Li4CrPO6 (C2) by ML-r2SCAN+U → ΔE to next VB (same spin) 0.10 eV